# Learned estimates of DFT results for possibly hypothetical materials (not first-principles results)

compound	space group	functional	mean atomic volume [Å3/atom]
Co3Os(BO3)4	I-42m	ML-r²SCAN+U	8.85